Estimates, from a fitted model

Table. ML-estimated band gap E_g [eV].
Lu0.67Tm0.33VO4 3.65
Ba1.812H2.578Gd0.04Br 2.59
Ba0.08Sr0.92In2O4 3.69
HN6 4.67
LiZn0.8Sr1.2GaO4 4.46
Sr2.97Ba0.03Ta6Si4O26 4.42
CoGeS 0.40
Cl3La4PS3 2.46
Al0.96Ga0.04P0.56Sb0.44 1.73
GeS3Zn 3.00
In3S3Sb 1.32
Dy2S0.15O2.85 (#164) 4.72
Ne0.96Nb0.04 13.84
Mg4Si8Ge15 0.59
HfS0.2Se1.8 1.16
Sc0.84Ga0.16N 1.75